ML-r²SCAN with HSE06 band edges predicts that a samarium vacancy in SmInO3 (P63cm) (defect formation energy minimized over growth conditions) (remark: further charges may be stable) has an E_form (EF at midgap) of 5.75 eV. ML-r²SCAN+rVV10 with HSE06 band edges predicts that P-31m Ta2N(0001) on Ia-3 La2O3(110) (remark: this method failed a lab check) has an electron barrier height of 0.99 eV. ML-HSE06 + spin-orbit coupling predicts that the In0.625Ga0.375As0.6875P0.3125/In0.5625Al0.0625Ga0.375As heterojunction, strained to InP (001) (remark: this method failed a lab check) has a ΔEv (In0.625Ga0.375As0.6875P0.3125 relative to In0.5625Al0.0625Ga0.375As) of -0.08 eV. ML-r2SCAN gives In in dilute solid solution in Mn (I-43m) an E_sol relative to the pure solute element of -0.15 eV. ML-r2SCAN gives CaMg12 (I4/mmm) an incompressibility of 36.8 GPa. ML-r2SCAN gives Na6CaGaCl11 (P21) an electron band mass of 1.07 m_e. ML-r²SCAN+rVV10 gives amorphous Al57Hf27Ti16 oxide (remark: a learned potential made the glass) a density of 5.39 g/cm3. ML-r2SCAN predicts that amorphous SiO2/HfO2 with an oxide layer of 50% Dy and 50% Gd (remark: a learned potential made the glass; this method failed a lab check; the HfO2 is largely crystalline) has a shift in threshold voltage of -0.416 V. ML-r2SCAN gives Sr6DyRh(BO3)6 (R-3) a static dielectric constant of 10.4. ML-DD-RSH-CAM predicts that an oxygen vacancy in CsNb3O8 (Cmcm) (remark: further charges may be stable) has a (+/0) level relative to the valence band maximum of 5.08 eV. ML-r2SCAN gives a (061) slab of Ag2MgCo2 (Cmmm) a surface energy of 1.18 J/m^2. ML-r2SCAN gives La2Mg4RuPt (Amm2) a bare plasma frequency ωpl of 2.95 eV. ML-r²SCAN+rVV10 with HSE06 band edges gives the 1L GaS/Mg(0001) interface (remark: this method failed a lab check) an electron barrier height of 0.44 eV. ML-r2SCAN predicts that MgCo3B2 (P6422) has an incompressibility of 202 GPa. ML-r²SCAN with HSE06 band edges predicts that a nitrogen dopant on an oxygen site in La4Hf3O12 (P1) (remark: further charges may be stable) has a (+/0) level relative to the valence band maximum of 1.85 eV. ML-r2SCAN predicts that a (0001) slab of Sn(OH)Br (P3) has a surface energy of 0.06 J/m^2.